ML-r2SCAN+rVV10 with HSE06 band edges predicts that Pb(111)/zabuyelite-type Li2CO3(001) has a φ_Bn of 3.4 eV. ML-r2SCAN gives amorphous K84Zn11Ge5 oxide (remark: a learned potential made the glass) a static relative permittivity ε_r of 10. ML-r2SCAN predicts that Ta2VTe7WSe (space group R32) has an estimated VBM–CBM gap of 0.0 eV. ML-r2SCAN predicts that the H-terminated diamond(111)/CoAl interface has an interfacial energy of 1.1 J m-2. ML-RPBE gives O8SSc10Se (10-110) (space group R-3m, No. 166) an adsorption energy of atomic nitrogen at the GGA-RPBE level of -2.7 eV. ML-r2SCAN gives Ag2Ti13 (021) (space group P-1, No. 2) an electron work function of 3.8 eV. an ML model of a dielectric-dependent hybrid + spin-orbit coupling predicts that β-Al0.75Ga1.25O3/β-Al0.5In0.25Ga1.25O3 on β-In0.25Ga1.75O3(010) (remark: this method failed a lab check) has a VBO (first layer − the second layer) of -0.1 eV. ML-r2SCAN gives a neutral missing Sb atom in RuSb2 (space group Pnnm, No. 58) (Sb-rich) an E_f of 3.6 eV. ML-r2SCAN+U+rVV10 gives AgBr4KMn (space group P21/m, No. 11) an effective hole mass of 2.0 m_0. ML-r2SCAN with HSE06 band edges gives RhIn on AlAs(001) (remark: this method failed a lab check) a φ_Bn of 1.0 eV. ML-r2SCAN gives AsCuLiO4 (space group P42/m, No. 84) an estimated VBM–CBM gap of 1.5 eV. ML-r2SCAN+D3 gives silicon-arsenic-tellurium-selenium glass (12 at.% Si, 47 at.% As, 11 at.% Te and 30 at.% Se) (remark: a learned potential made the glass) a formation energy per atom of 0.0 eV/atom. ML-r2SCAN+rVV10 predicts that Bi2CS4 (space group R-3m) has a shear modulus G of 15 GPa. an ML model of the study of a defect (r2SCAN+rVV10, against HSE06's band edges) predicts that a B interstitial in As4Se3 (space group Pnma, No. 62) (remark: further charges may be stable) has a defect formation enthalpy at mid-gap E_F under the growth conditions most favourable to the defect of 2.3 eV. ML-r2SCAN gives CuO3Ru (001) (space group P-1, No. 2) an IP of 5.4 eV. ML-r2SCAN gives Mo2Nb3Sn2V9 (space group R3m, No. 160) an ω_p of 2.3 eV.